Estimated by a model fitted to DFT

{"formula": "Be (10-10)/NbIr (101)", "xc": "ML-estimated r2SCAN+rVV10", "work of separation [J/m²]": 4.34}
{"formula": "Co (0001) on a Ti-terminated Ti3SiC2 (0001) substrate", "xc": "ML-estimated r2SCAN+rVV10", "remark": "this method has passed no lab check, and failed one on pairs that react", "work of separation [J/m²]": 4.85}
{"formula": "TiO2 (112) [I41/amd]/La2Sn2O7 (100)", "xc": "ML-estimated r2SCAN+rVV10", "work of separation [J/m²]": 1.74}
{"formula": "Co2FeAl (111)/Ag (111)", "xc": "ML-estimated r2SCAN+rVV10", "work of separation [J/m²]": 2.63}
{"formula": "PdCoO2 (01-12)/PaAs (100)", "xc": "ML-estimated r2SCAN+rVV10", "work of separation [J/m²]": 2.65}
{"formula": "Pb (111)/BeO2H2 (011)", "xc": "ML-estimated r2SCAN+rVV10", "remark": "this method failed a lab check: work of separation", "work of separation [J/m²]": 0.3}
{"formula": "I4/mmm NbGa3(112) on P-3m1 MgO2H2(0001)", "xc": "ML-estimated r2SCAN+rVV10", "remark": "this method failed a lab check: work of separation", "work of separation [J/m²]": 0.35}
{"formula": "Pm-3n Nb3Au(111) on P63/mmc Mg(0001)", "xc": "ML-estimated r2SCAN+rVV10", "work of separation [J/m²]": 2.23}
{"formula": "Pm-3m BaZrO3(100) on P-3m1 La2O2Se(0001)", "xc": "ML-estimated r2SCAN+rVV10", "work of separation [J/m²]": 1.22}
{"formula": "Os (0001) on an Y2Si2O7 (111) substrate", "xc": "ML-estimated r2SCAN+rVV10", "remark": "this method failed a lab check: a work of adhesion's change between two substrates", "work of separation [J/m²]": 0.95}
{"formula": "P21/m TaSe3(10-2) on Fm-3m RbBr(100)", "xc": "ML-estimated r2SCAN+rVV10", "remark": "this method failed a lab check: work of separation", "work of separation [J/m²]": 0.21}
{"formula": "Mo3Ge (100)/Ti (0001)", "xc": "ML-estimated r2SCAN+rVV10", "work of separation [J/m²]": 5}
{"formula": "Pa-3 MgTe2(100) on P212121 Ag2SiO3(001)", "xc": "ML-estimated r2SCAN+rVV10", "work of separation [J/m²]": 1.25}
{"formula": "P4/nmm ThOTe(001) on I-42m Cu2CdGeSe4(001)", "xc": "ML-estimated r2SCAN+rVV10", "work of separation [J/m²]": 0.51}
{"formula": "NiS (02-21)/rhombohedral BaTiO3 (11-20)", "xc": "ML-estimated r2SCAN+rVV10", "remark": "this method failed a lab check: work of separation", "work of separation [J/m²]": 0.87}
{"formula": "Pmn21 AgCd2GaS4(010) on Fm-3m PbTe(111)", "xc": "ML-estimated r2SCAN+rVV10", "work of separation [J/m²]": 0.35}
{"formula": "I4/mmm MoSi2(101) on Pnma IrSi(101)", "xc": "ML-estimated r2SCAN+rVV10", "work of separation [J/m²]": 4.61}
{"formula": "Pb(111) on B-ended NbB2(0001) (aluminium diboride structure)", "xc": "ML-estimated r2SCAN+rVV10", "remark": "this method has passed no lab check, and failed one on pairs that react", "work of separation [J/m²]": 1.66}
{"formula": "NbAs2 (001)/TlBr (110)", "xc": "ML-estimated r2SCAN+rVV10", "remark": "this method failed a lab check: work of separation", "work of separation [J/m²]": 1.07}
{"formula": "Pd2B (101)/HgF2 (110)", "xc": "ML-estimated r2SCAN+rVV10", "remark": "this method failed a lab check: work of separation", "work of separation [J/m²]": 1.13}
{"formula": "Ti2InN (0001)/Fe (110)", "xc": "ML-estimated r2SCAN+rVV10", "work of separation [J/m²]": 5.19}
{"formula": "Ta (110)/NdCd (100)", "xc": "ML-estimated r2SCAN+rVV10", "work of separation [J/m²]": 2.89}
{"formula": "Pmmn RuB2(110) on Fm-3m SnTe(110)", "xc": "ML-estimated r2SCAN+rVV10", "remark": "this method failed a lab check: work of separation", "work of separation [J/m²]": 1.22}
{"formula": "TbHg (111)/KLaTe2 (0001)", "xc": "ML-estimated r2SCAN+rVV10", "remark": "this method failed a lab check: work of separation", "work of separation [J/m²]": 0.73}
{"formula": "P4/mmm FePd(001) on P42/mnm IrO2(100)", "xc": "ML-estimated r2SCAN+rVV10", "work of separation [J/m²]": 5.14}
{"formula": "Co2MnGa (110)/CaI2 (0001)", "xc": "ML-estimated r2SCAN+rVV10", "remark": "this method failed a lab check: work of separation", "work of separation [J/m²]": 0.3}
{"formula": "PrPt2 (111)/Ac (111)", "xc": "ML-estimated r2SCAN+rVV10", "work of separation [J/m²]": 2.5}
{"formula": "Co3O4 (110)/BAs (110)", "xc": "ML-estimated r2SCAN+rVV10", "work of separation [J/m²]": 1.99}
{"formula": "La (111) on a MoB (112) substrate", "xc": "ML-estimated r2SCAN+rVV10", "remark": "this method has passed no lab check, and failed one on pairs that react", "work of separation [J/m²]": 3.14}
{"formula": "La (001) on a polar orthorhombic hafnia-structured HfO2 (210) substrate", "xc": "ML-estimated r2SCAN+rVV10", "remark": "this method failed a lab check: a work of adhesion's change between two substrates", "work of separation [J/m²]": 1.74}
{"formula": "LaRh (001)/CuAl2 (101)", "xc": "ML-estimated r2SCAN+rVV10", "work of separation [J/m²]": 2.7}
{"formula": "Ni (100)/W5Si3 (100)", "xc": "ML-estimated r2SCAN+rVV10", "work of separation [J/m²]": 3.32}